Estimates, from a fitted model

Columns: ML-estimated room-temperature thermal conductivity [W/(m K)]; ML-estimated polycrystalline bulk modulus [gigapascals]
NaEuBaGe3O9 is 2.68 82
Ti12H10ReO is 9.5 136
LaGd3P4 is 2.67 87
La3Co5O12 is 4.27 145
NaAg3Se2 is 0.356 43.2
BaIr2Se4 is 1.90 65
GdSbSe2O is 1.49 60
Gd5Co19Sn12 is 8.5 121